formula & theory & Φ$_{Bn}$ [eV] \\
\hline
RuAl(110) on a ZnWO$_{4}$(010) (wolframite type) substrate & ML-r2SCAN+rVV10 with HSE06 band edges & 0.50 \\
Ag(111) on a SiO$_{2}$(101) (α-cristobalite structure) substrate & ML-r2SCAN+rVV10 with HSE06 band edges & 3.64 \\